compound	symmetry	theory	lowest plasmon frequency [eV]
Ga6YSi2	C2/m	ML-r2SCAN meta-GGA	14.8